# Surrogate-model predictions (not simulated directly)

We ran ML-r2SCAN on the (11-20) facet of hexagonal LuPt₂B (P6₂22) and found that its DFT-r2SCAN adsorption energy of atomic sulfur is -2.39 eV.
We ran ML-HSE06 + spin-orbit coupling on the Ga₀.₄₃₇₅In₀.₅₆₂₅As/Al₀.₄₃₇₅Ga₀.₅₆₂₅As₀.₄₃₇₅Sb₀.₅₆₂₅ heterojunction grown on InP(001) (remark: this method failed a lab check) and found that its electron barrier from In₀.₅₆₂₅Ga₀.₄₃₇₅As into Al₀.₄₃₇₅Ga₀.₅₆₂₅As₀.₄₃₇₅Sb₀.₅₆₂₅ is 0.96 eV.